These calculated values have been blurred a little, so none is exact

{"compound": "monoclinic HfO₂", "space_group": "P2₁/c", "system": "Mg on the Hf site adjacent to Mg on the Hf site", "method": "approximate hybrid DFT (HSE06)", "remark": "the host may rearrange around Mg_Hf–Mg_Hf(-1)", "binding energy (positive if they attract) (Mg_Hf(-1) + Mg_Hf(0) → Mg_Hf–Mg_Hf(-1)) [eV]": 0.87}